Estimates for ideal, clean interfaces

Crystal & Functional & Remark & Work of separation (WoS) [J m-2] \\
\hline
Fm-3m Pt (111)/Pm-3m LaSn$_3$ (100) & ML-estimated r2SCAN+rVV10 & - & 3.48 \\
Fm-3m Co (110)/Pnnm FeP$_2$ (010) & ML-estimated r2SCAN+rVV10 & this method failed a lab check: work of separation & 3.37 \\
Im-3m Nb (110)/P6$_3$/mmc PdTe (10-10) & ML-estimated r2SCAN+rVV10 & - & 3.06 \\
Pm-3n V$_3$Sb (111)/P-62m CaAgP (10-10) & ML-estimated r2SCAN+rVV10 & this method failed a lab check: work of separation & 2.75 \\
Pnma SrRuO$_3$ (010)/I4$_1$/a SrWO$_4$ (001) & ML-estimated r2SCAN+rVV10 & this method failed a lab check: work of separation & 1.52 \\
F-43m CuI (100)/Fd-3m ZnGa$_2$O$_4$ (100) & ML-estimated r2SCAN+rVV10 & - & 0.9 \\
Fd-3m YNi2(111) on Fm-3m PbF2(111) & ML-estimated r2SCAN+rVV10 & this method failed a lab check: work of separation & 1.91 \\
Fm-3m Pd(100) on Fm-3m KI(110) & ML-estimated r2SCAN+rVV10 & this method failed a lab check: work of separation & 0.83 \\
Pnma NiSi (001)/P2$_1$/m HfTe$_3$ (001) & ML-estimated r2SCAN+rVV10 & - & 1.01 \\
P6$_3$/mmc Nd (0001)/R-3m Sr$_2$NI (10-14) & ML-estimated r2SCAN+rVV10 & this method failed a lab check: work of separation & 0.91 \\
Fm-3m Mg$_2$Si (110)/P2$_1$/c LaTaO$_4$ (001) & ML-estimated r2SCAN+rVV10 & - & 0.98 \\
Pnnm OsP$_2$ (001)/P4$_2$/mmc PtS (110) & ML-estimated r2SCAN+rVV10 & - & 2.67 \\
P4$_2$/mnm MoO$_2$ (100)/P6$_3$mc ZnO (10-10) & ML-estimated r2SCAN+rVV10 & this method failed a lab check: work of separation & 0.56 \\
P6$_3$/mcm Y$_5$Si$_3$ (0001)/P6/mmm ZrB$_2$ (0001) & ML-estimated r2SCAN+rVV10 & - & 3.66 \\
P-6m2 LiPd(10-10) on I4/mmm Pa(101) & ML-estimated r2SCAN+rVV10 & - & 4.27 \\
Fddd TiSi$_2$ (111)/Pm-3m Ca$_3$PN (100) & ML-estimated r2SCAN+rVV10 & this method failed a lab check: work of separation & 1.87 \\